Values estimated by a neural network for known or invented materials

compound	theory	remark	Schottky barrier to the conduction band [eV]
R-3c IrF3(0001) with a Cmcm ZrGe2(010) overlayer	ML-r2SCAN+rVV10 with HSE06 band edges	this method failed a lab check	1.73